Machine-learning estimates, not calculations

Compound & Method & Remark & Work of separation [J m⁻²] \\
\hline
CuAu(101) on TiAl-ended Ti3AlC(001) (antiperovskite structure) & ML-estimated r2SCAN+rVV10 & this method has passed no lab check, and failed one on pairs that react & 3 \\
Fm-3m CaF2(110) on I-42m Cu2HgGeS4(110) & ML-estimated r2SCAN+rVV10 & - & 0.4 \\
rhombohedral NiS(11-20)/rhombohedral Ba3As2O8(0001) junction & ML-estimated r2SCAN+rVV10 & this method failed a lab check: work of separation & 0.4 \\
rhombohedral PdCoO2(01-12)/cubic ScAl3(110) junction & ML-estimated r2SCAN+rVV10 & - & 2.8 \\
tetragonal Hf3Te2(001)/rhombohedral Sr2NI(10-14) junction & ML-estimated r2SCAN+rVV10 & this method failed a lab check: work of separation & 0.4 \\
P63/mmc Ti2GaC(0001) on Fm-3m YH2(111) & ML-estimated r2SCAN+rVV10 & - & 2.3 \\
hexagonal V2AlC(0001)/tetragonal MgSiAs2(001) junction & ML-estimated r2SCAN+rVV10 & this method failed a lab check: work of separation & 3.1 \\
P42/nmc Nb4O5(201) on Pnma ZrPtGe(001) & ML-estimated r2SCAN+rVV10 & - & 2.3 \\
cubic GaP(100)/rhombohedral BiI3(0001) junction & ML-estimated r2SCAN+rVV10 & - & 0.3 \\
hexagonal NbN(10-12)/α-Pt2Si(101) junction & ML-estimated r2SCAN+rVV10 & - & 3.7 \\
cubic ScAl3(110)/fcc Ac(110) junction & ML-estimated r2SCAN+rVV10 & - & 2.1 \\
AgMg(110) on TiB(101) (FeB structure) & ML-estimated r2SCAN+rVV10 & this method has passed no lab check, and failed one on pairs that react & 2.7 \\
hcp Lu(10-11)/bcc Ta(100) junction & ML-estimated r2SCAN+rVV10 & - & 3.7 \\
C15 MgCu2(110)/cubic BeS(110) junction & ML-estimated r2SCAN+rVV10 & this method failed a lab check: work of separation & 1.1 \\
hexagonal SrPd5(0001)/rhombohedral PdCoO2(01-12) junction & ML-estimated r2SCAN+rVV10 & - & 2.1 \\
hexagonal CdS(10-10)/tetragonal LaOF(101) junction & ML-estimated r2SCAN+rVV10 & - & 0.9 \\